Predictions of a model fitted to DFT:

Q: What does ML-DFT-r2SCAN give for a (101)-oriented surface of orthorhombic HfRhGe (hafnium rhodium germanide) (Pnma, #62)?
A: The work function is 4.0 eV.

Task: estimate the ML-DFT-r2SCAN result for trigonal Cr7 Nb3 Ni12 Ti15 V3 (01$\bar{1}$5) (P3m1, #156).
Answer: work function 4.0 eV

Q: What does ML-r2SCAN+rVV10 give for orthorhombic Bi3 Br7 Te1 (Cmc2$_1$, #36)?
A: The mean electron effective mass is 0.6 m_e.

Q: What does ML-r2SCAN+rVV10 give for a-Si$_{0.54}$C$_{0.46}$ (ρ = 2.297 g/cm³) (remark: a learned potential made the glass)?
A: The Young's modulus is 171 GPa.

Task: estimate the ML-r2SCAN+U result for a neutral O vacancy defect (Vac$_\text{O}$) in triclinic Cr1 O5 Si1 Zn1 (P$\bar{1}$, #2) (under oxygen-rich conditions).
Answer: formation energy 2.0 eV

Task: estimate the ML-DFT-r2SCAN result for YIr2 on SiGe(001).
Answer: interface energy 0.0 J/m²

Q: What does ML-r2SCAN+rVV10 with HSE06 band edges give for antiperovskite Ti$_3$AlN (110) deposited on rock-salt NaH (100) (remark: this method failed a lab check)?
A: The electron barrier is 0.9 eV.

Q: What does ML-r2SCAN+rVV10 give for triclinic Rb1 S4 Sb2 (P$\bar{1}$, #2)?
A: The predicted band gap is 1.5 eV.

Q: What does ML-r2SCAN+rVV10 give for monoclinic Ca$_2$ZnBiAs (calcium zinc bismuth arsenide) (P2$_1$/m, #11) (remark: without LO-TO splitting)?
A: The highest zone-center phonon frequency is 281 cm-1.

Task: estimate the ML-DFT-r2SCAN result for a (10$\bar{1}$2)-oriented surface of trigonal Co$_3$Al$_2$B (cobalt aluminum boride) (P$\bar{3}$m1, #164).
Answer: surface energy 2.3 J/m2

Q: What does ML-r2SCAN+rVV10 give for monoclinic C$_{14}$H$_{10}$N$_4$S$_2$ (P2$_1$/c, #14)?
A: The bulk modulus is 13 GPa.

Q: What does an ML model of a dielectric-dependent hybrid+SOC give for β-Al0.25Ga1.75O3/β-Al1.25In0.25Ga0.5O3 on β-Al0.5Ga1.5O3(010) (remark: this method failed a lab check)?
A: The electron barrier from the first layer into the second is 0.5 eV.

Task: estimate the ML-DFT-HSE06 result for Ba4Fe2Sn4H2S5O7 (P1).
Answer: predicted band gap 2.3 eV

Task: estimate the ML-r2SCAN with HSE06 band edges result for a Pd$_5$B$_2$ contact to In$_2$AsP (001) (remark: this method failed a lab check).
Answer: electron barrier 0.0 eV

Task: estimate the ML-r2SCANh result for SrSnN2 (P212121).
Answer: static dielectric constant 15

Q: What does ML-r2SCAN+rVV10 give for spinel Co$_3$O$_4$ (100) with a rhombohedral Al$_2$O$_3$ (0001) overlayer (remark: this method failed a lab check)?
A: The work of separation is 2.4 J/m².

Task: estimate the ML-r2SCAN+rVV10 with HSE06 band edges result for hexagonal NbSe$_2$ (0001) deposited on cubic PbS (100) (remark: this method failed a lab check).
Answer: electron barrier 0.6 eV

Task: estimate the ML-r2SCAN+rVV10 with HSE06 band edges result for an orthorhombic AlInN$_2$ (010) [wurtzite (10-10)]/trigonal CaMg$_2$As$_2$ (0001) stack.
Answer: valence offset (film less substrate) -1.3 eV

Task: estimate the ML-r2SCAN+rVV10 result for rhombohedral Cl2 Cu1 O8 (R$\bar{3}$, #148).
Answer: mean electron effective mass 19 m_e

Task: estimate the ML-DFT-r2SCAN result for amorphous SiO2/HfO2 with an oxide layer of 75% Zr and 25% Li (remark: a learned potential made the glass; this method failed a lab check; the HfO2 is largely crystalline).
Answer: threshold shift -0.36 V

Q: What does ML-DFT-r2SCAN give for orthorhombic intermetallic Sc$_6$CoRh$_5$ (Cmmm, #65)?
A: The predicted band gap is 0.0 eV.

Q: What does ML-DFT-r2SCAN give for a neutral I vacancy in K7OI4 (C2/m) (I-rich)?
A: The formation energy is 3.5 eV.

Q: What does ML-DFT-r2SCAN give for tetragonal Al1 K1 Si4 Te10 (I$\bar{4}$, #82)?
A: The electronic permittivity is 5.5.

Q: What does ML-DFT-r2SCAN give for C15H10BrClO3 (P-1) (at 300 K)?
A: The isotopically pure lattice thermal conductivity is 1.4 W/(m K).

Q: What does ML-r2SCAN+D3 give for a-Se$_{34}$Te$_{27}$Ge$_{22}$Si$_{17}$ (remark: a learned potential made the glass)?
A: The predicted gap without tail states is 1.4 eV.

Q: What does ML-DFT-r2SCAN give for tetragonal Be1 Ca1 N8 Sr2 Th4 (I$\bar{4}$m2, #119) (remark: without LO-TO splitting)?
A: The highest zone-center phonon frequency is 677 cm-1.

Task: estimate the ML-DFT-HSE06 result for orthorhombic Mg$_3$Mn$_2$O$_5$ (magnesium manganese oxide) (Cmc2$_1$, #36).
Answer: predicted band gap 3.0 eV

Q: What does ML-DFT-r2SCAN give for a neutral Bi vacancy defect (Vac$_\text{Bi}$) in cubic intermetallic Bi$_7$Ni$_5$Al$_4$ (P$\bar{4}$3m, #215) (under bismuth-rich conditions)?
A: The formation energy is 1.7 eV.

Q: What does ML-r2SCAN+rVV10 with HSE06 band edges give for a cubic MgAl$_2$O$_4$ (100)/hexagonal LaBr$_3$ (10$\bar{1}$0) stack, fit 2?
A: The valence offset (film less substrate) is -1.6 eV.

Task: estimate the ML-DFT-r2SCAN result for NaSc(CO3)2 (C2/c).
Answer: formation energy -2.2 eV/atom

Task: estimate the ML-DFT-r2SCAN result for orthorhombic intermetallic ScNbFe (Imma, #74).
Answer: bulk modulus 107 GPa

Q: What does ML-HSE06+SOC give for the GaPSb (Sb content 43.75%)/ZnSSe (Se content 62.5%) heterojunction on AlAs$_{0.875}$Sb$_{0.125}$(001) (remark: this method failed a lab check)?
A: The hole barrier from the first layer into the second is 1.2 eV.